Estimates for ideal, clean interfaces

Formula	Theory	Ideal work of separation [J m⁻²]
Fm3̄m TiN(100)/Pm3̄m YPd₃(100) interface	ML-predicted r²SCAN+rVV10	2.73
Cmc21 Sr2Nb2O7(010) on P4/nmm NdSF(001)	ML-predicted r²SCAN+rVV10	0.7